ML-r2SCAN+rVV10 gives amorphous Ga68Al27In5 oxide (remark: a learned potential made the glass) a formation energy of -2.3 eV atom⁻¹. ML-r2SCAN predicts that amorphous Fe₄₄Al₂₁Si₃₅ alloy (remark: a learned potential made the glass) has a formation energy of -0.1 eV atom⁻¹. ML-r2SCAN+rVV10 gives a-Nb₅₁Se₂₄S₂₅ (remark: a learned potential made the glass) a formation energy of -0.8 eV atom⁻¹. ML-r2SCAN+rVV10 predicts that a-Al₃₃Si₁₇Te₂₇Se₂₃ (remark: a learned potential made the glass) has a formation energy of -0.4 eV atom⁻¹. ML-r2SCAN gives amorphous Ni45Al22Ti26B7 (remark: a learned potential made the glass) a formation energy of -0.4 eV atom⁻¹. ML-r2SCAN+rVV10 predicts that a-B₃Se₅₇S₄₀ (remark: a learned potential made the glass) has a formation energy of 0.1 eV atom⁻¹. ML-r2SCAN+rVV10 gives a-B₀.₅Al₀.₄Si₀.₁O₁.₀₁₅N₀.₃₅₇ (remark: a learned potential made the glass) a formation energy of -2.3 eV atom⁻¹. ML-r2SCAN gives amorphous Co₇₂W₁₄B₁₄ alloy (remark: a learned potential made the glass) a formation energy of 0.1 eV atom⁻¹.